# Neural-network predictions for possibly hypothetical materials (not calculations)

According to ML-DFT (r2SCAN), a-Ta₀.₇₆Zr₀.₂Si₀.₀₄O₂.₃₈ (remark: a learned potential made the glass) has a static dielectric constant of 18.6.
At the ML-DFT (r2SCAN) level, a-Zr₀.₃₉Hf₀.₂₇Ta₀.₂₅Ca₀.₀₉O₂.₀₃₅ (remark: a learned potential made the glass) shows a static dielectric constant of 20.3.
According to ML-DFT (r2SCAN), a-ZrHfOxNy (Zr:Hf = 69:31, O:N = 80:20) (remark: a learned potential made the glass) has a static dielectric constant of 25.3.
At the ML-DFT (r2SCAN) level, a-ZrTiOxNy (Zr:Ti = 52:48, O:N = 70:30) (remark: a learned potential made the glass) shows a static dielectric constant of 30.7.
According to ML-DFT (r2SCAN), a-Ba₀.₆₃Sn₀.₂₄W₀.₁₃O₁.₅ (remark: a learned potential made the glass) has a static dielectric constant of 14.4.
At the ML-DFT (r2SCAN) level, a-La₀.₂₁Ge₀.₀₅Se₀.₆₄S₀.₁ (remark: a learned potential made the glass) shows a static dielectric constant of 17.7.
At the ML-DFT (r2SCAN) level, a-Te₀.₆₁Ti₀.₃Ta₀.₀₉O₂.₀₄₅ (remark: a learned potential made the glass) shows a static dielectric constant of 23.8.
At the ML-DFT (r2SCAN) level, amorphous Ta52Ti25Hf23 oxide (remark: a learned potential made the glass) shows a static dielectric constant of 20.4.
According to ML-DFT (r2SCAN), a-In₀.₁₃Ge₀.₃₄Se₀.₅₃ (remark: a learned potential made the glass) has a static dielectric constant of 21.5.
According to ML-DFT (r2SCAN), a-Ge₀.₁₅Si₀.₄₄Te₀.₀₅S₀.₃₆ (remark: a learned potential made the glass) has a static dielectric constant of 10.4.
At the ML-DFT (r2SCAN) level, a-Hf₀.₅₅Y₀.₃₈Lu₀.₀₇O₁.₇₇₅ (remark: a learned potential made the glass) shows a static dielectric constant of 18.9.
At the ML-DFT (r2SCAN) level, amorphous Sn78Ge12In10 oxide (remark: a learned potential made the glass) shows a static dielectric constant of 14.3.
At the ML-DFT (r2SCAN) level, a-Si–N–H (39 at.% Si, 36 at.% N and 25 at.% H, ρ = 1.923 g/cm³) (remark: a learned potential made the glass) shows a static dielectric constant of 5.85.
At the ML-DFT (r2SCAN) level, amorphous Al34Hf32Mg26P8 oxide (remark: a learned potential made the glass) shows a static dielectric constant of 11.7.
At the ML-DFT (r2SCAN) level, a-Hf₀.₄Ti₀.₃₇Ta₀.₂₃O₂.₁₁₅ (remark: a learned potential made the glass) shows a static dielectric constant of 21.9.
At the ML-DFT (r2SCAN) level, a-Ca₀.₄B₀.₃₁La₀.₂₉O₁.₃ (remark: a learned potential made the glass) shows a static dielectric constant of 15.0.